Surrogate-model predictions (not simulated directly):

crystal & method & remark & electron injection barrier [eV] \\
\hline
1L-MoSSe (S side down) in contact with Ir(100) & ML-r2SCAN+rVV10 with HSE06 band edges & this method failed a lab check & 0.75 \\
1L-antimonene in contact with Ru(10-11) & ML-r2SCAN+rVV10 with HSE06 band edges & this method failed a lab check & 0.95 \\